Surrogate-model predictions

fluorite-structured ThO$_{2}$(110) with a Sb(0001) overlayer | estimated r2SCAN+rVV10 (remark: this method failed a lab check: a work of adhesion's change between two substrates) | ideal work of separation (W$_{sep}$): 0.49 J/m²
SiO$_{2}$(100) (P4$_{3}$2$_{1}$2) with a C15 YNi$_{2}$(111) overlayer | estimated r2SCAN+rVV10 (remark: this method failed a lab check: work of separation) | separation work: 3.72 J/m²
cubic CoSi(111) with a WC-type MoP(0001) overlayer | estimated r2SCAN+rVV10 | separation work: 4.76 J/m²
orthorhombic Ag$_{3}$Sn(100) with a CsCl-type TmTl(111) overlayer | estimated r2SCAN+rVV10 | separation work: 1.81 J/m²
B-terminated CuAl2-structured Mo$_{2}$B(001) with a La(001) overlayer | estimated r2SCAN+rVV10 (remark: this method has passed no lab check, and failed one on pairs that react) | ideal work of separation (W$_{sep}$): 2.94 J/m²
Cmcm LaRh(010) on Fm-3m Pb(111) | estimated r2SCAN+rVV10 | separation work: 1.49 J/m²
Ta-terminated TaN(10$\bar{1}$2) (tungsten carbide type) with a Pt(111) overlayer | estimated r2SCAN+rVV10 (remark: this method has passed no lab check, and failed one on pairs that react) | ideal work of separation (W$_{sep}$): 5.62 J/m²
hexagonal LiPd(0001) with a bcc W(110) overlayer | estimated r2SCAN+rVV10 | separation work: 4.02 J/m²
cubic Mo$_{3}$Ga(110) with a β-Mn-type Mo$_{3}$Al$_{2}$C(100) overlayer | estimated r2SCAN+rVV10 | separation work: 5 J/m²
cubic CuCl(110) with a cubic HfW$_{2}$(110) overlayer | estimated r2SCAN+rVV10 (remark: this method failed a lab check: work of separation) | separation work: 2.7 J/m²
CrB-type NiB(010) with an α-Pt$_{2}$Si(112) overlayer | estimated r2SCAN+rVV10 | separation work: 2.71 J/m²
cubic Cs$_{2}$PbCl$_{6}$(111) with a cubic Cs$_{2}$SnCl$_{6}$(111) overlayer | estimated r2SCAN+rVV10 | separation work: 0.32 J/m²